Estimates from a network trained on simulations for possibly hypothetical materials (not calculations)

ML-r²SCAN run on Y2Pb5Ge (space group Pmmm) finished: elastic constant (C33) = 74 GPa
ML-r²SCAN run on Dy5Ti (space group Cmmm) finished: elastic constant (C33) = 68 GPa
ML-r²SCAN run on Mg2Cu2Al (space group P4/mbm) finished: elastic constant (C33) = 106 GPa
ML-r²SCAN run on GaMgPr5SrTl3 (space group P6/mmm) finished: elastic constant (C33) = 74 GPa